Estimates for ideal, clean interfaces

{"formula": "cubic TaN(100)/cubic Xe(100)", "xc": "ML-estimated r²SCAN+rVV10", "remark": "this method failed a lab check: work of separation", "work of separation [J/m2]": 0.26}